According to ML-r2SCAN+rVV10 with HSE06 band edges, the hexagonal Ti(0001)/cubic NaCl(100) contact (remark: this method failed a lab check) has an n-type SBH of 0.93 eV.

At the ML-r²SCAN level, Ba2 Bi1 Cu1 (space group Fm-3m, #225) shows an electron effective mass m* of 0.204 m_e.

At the ML-r2SCAN+rVV10 level, single-layer MoSSe (S side down)/Zr(0001) shows an unrelaxed separation energy per unit area of 3.19 J/m2.

At the ML-r2SCAN+rVV10 level, cubic Ag(111)/trigonal Sm2O2Se(01-11) (remark: this method failed a lab check) shows a work of separation W_sep of 0.84 J/m2.

According to ML-HSE, As1 Cd1 Li1 O4 (space group P4/mmm, #123) has a predicted band gap of 3.79 eV.

According to ML-r²SCAN, a neutral Fe vacancy in Zr2MnFe3 (space group R-3m) (Fe-rich) has a formation energy E_f of 2.80 eV.

According to ML-r²SCAN, the (010) surface of YTiGa2 (space group Cmcm) has a work function φ of 3.03 eV.

According to an ML model of a dielectric-dependent hybrid+SOC, β-Al0.75In0.25GaO3/β-Al1.5Ga0.5O3 on β-In0.25Ga1.75O3(001) (remark: this method failed a lab check) has an E_c(β-Al1.5Ga0.5O3) - E_c(β-Al0.75In0.25GaO3) of 0.74 eV.

According to ML-r2SCAN+rVV10, As3 La1 Sr3 (space group P2_13, #198) has a m_h* of 0.51 m_e.

According to an ML model of a dielectric-dependent hybrid+SOC, the SrHfO3–BaSnO3 heterointerface (substrate: LaScO3(001)) (remark: this method failed a lab check) has an E_c(BaSnO3) - E_c(SrHfO3) of -3.13 eV.

According to ML-r2SCAN+rVV10 with HSE06 band edges, single-layer ZrS3/Re(10-10) (remark: this method failed a lab check) has an n-type SBH of 0.12 eV.

At the ML-r²SCAN level, Nb4Ni2P3 (space group Amm2) shows a shear modulus G of 113 GPa.